| compound | symmetry | method | result |
|---|---|---|---|
| Y3NaO4Br2 | Amm2 | ML-r2SCAN | m*_DOS,h 4.1 mₑ |
| AuSc4AsSe2 | P2/m | ML-r2SCAN | AU 0.82 |
| (001)-oriented CuS2C2N2 surface | P-1 | ML-r2SCAN+rVV10 | isotropic surface stress f (tensile positive) 0.06 N/m |
| Ca2MgSi2O7 | P21/c | ML-r2SCAN + SOC | spin-splitting parameter α of the conduction band 0.0000 eV Å |
| ZnNi3CaC | P6/mmm | ML-r2SCAN | R at λ = 450 nm 46.1 % |
| Ca2AuZn3In4 | P-4m2 | ML-r2SCAN | density ρ 6.81 g/cm³ |
| Sr2NaAs2At2Cl2 | P-3m1 | ML-r2SCAN | predicted direct band gap 0.72 eV |
| Pt4RhY5 | P4/mmm | ML-r2SCAN | resistivity × MFP along the best axis 10.0 ×10⁻¹⁶ Ω m² |